Machine-learning estimates, not calculations

| formula | case | theory | remark | thermodynamic -1/-3 level above the valence band [eV] |
|---|---|---|---|---|
| monoclinic HfO2 | Cu interstitial paired with an O_i interstitial | ML-estimated HSE06 | shallow levels aren't counted | 5.25 |